Rough figures, taken from calculations and perturbed at random.

For the fluorine–hafnium complex (F(O)–Hf(Al)) in θ-alumina (#12), approximate r2SCAN meta-GGA gives the metastable (2+/+) charge transition level above the VBM as 3.73 eV.
The metastable (3−/4−) charge transition level above the VBM that approximate r2SCAN meta-GGA assigns to the tin–oxygen complex (Sn(Hf)–Oᵢ) in monoclinic hafnium oxide (#14) (remark: the host may rearrange around Sn_Hf–O_i(-4)) is 3.8 eV.
With approximate HSE06 hybrid DFT, the metastable (2+/+) charge transition level above the VBM for the phosphorus–phosphorus complex (P(C)–P(Si)) in 4H-silicon carbide (#186) is 2.67 eV.
The metastable (−/2−) charge transition level above the VBM that approximate r2SCAN meta-GGA assigns to a carbon-on-oxygen substitution (C(O)) in monoclinic hafnium oxide (#14) is 2.0 eV.
Approximate r2SCAN meta-GGA predicts the metastable (2−/3−) charge transition level above the VBM for the gallium–gallium complex (Ga(Hf)–Ga(Hf)) in HfZrO₄ (HZO) (#7, an ordered alloy) to be about 4.22 eV.
The approximate r2SCAN meta-GGA metastable (−/2−) charge transition level above the VBM for the boron–oxygen complex (B(Ga)–O(As)) in zinc-blende gallium arsenide is about 0.9 eV.
The approximate HSE06 hybrid DFT functional places the metastable acceptor ionization energy (0/−) for interstitial H in monoclinic ZrO2 (P21/c) at 3.25 eV.
Turning to the hafnium–oxygen complex (Hf(La)–Oᵢ) in A-lanthanum oxide, the approximate r2SCAN meta-GGA metastable (−/2−) charge transition level above the VBM amounts to about 4.74 eV.
Our approximate HSE06 hybrid DFT estimate of the metastable acceptor ionization energy (0/−) for the gallium–phosphorus complex (Ga(Si)–P(Si)) in low quartz (silica) is about 6.93 eV.
Density functional theory with approximate HSE06 hybrid DFT puts the metastable (−/2−) charge transition level above the VBM for the magnesium–yttrium complex (Mg(Hf)–Y(Hf)) in HfZrO₄ (HZO) (#7, an ordered alloy) (remark: Mg_Hf–Y_Hf can rearrange into a lower defect) at about 2.46 eV.
We report the approximate HSE06 hybrid DFT metastable (4+/3+) charge transition level above the VBM for B on C's site next to interstitial F in 4H-SiC (P63mc) (remark: B_C–F_i(+4) may not be converged) as about 1.00 eV.
Approximate HSE06 hybrid DFT metastable (3−/4−) charge transition level above the VBM for the barium–tin complex (Ba(Hf)–Sn(Hf)) in monoclinic hafnium oxide (remark: some electrons of Ba_Hf–Sn_Hf(-4) may be the host's own; the host may rearrange around Ba_Hf–Sn_Hf(-4)): 4.71 eV.
System: the arsenic–fluorine complex (As(Ge)–F(O)) in tetragonal germanium dioxide; functional: approximate r2SCAN meta-GGA; metastable (2+/+) charge transition level above the VBM: about 2.07 eV.
In this work, the metastable (−/2−) charge transition level above the VBM for the aluminum–phosphorus complex (Al(C)–P(C)) in diamond (carbon) at the approximate r2SCAN meta-GGA level is about 4.08 eV.
Based on approximate HSE06 hybrid DFT, the metastable (−/2−) charge transition level above the VBM for Ga on Zr's site next to Sc on Zr's site in monoclinic ZrO2 (P21/c) is estimated at 0.93 eV.
